These calculated values have been blurred a little, so none is exact

approximate HSE06 predicts that the C_N-Si_N pair in β-Si3N4 (remark: the host may rearrange around C_N–Si_N(+2)) has a +2/0 ionization level above the VBM of 1.67 eV.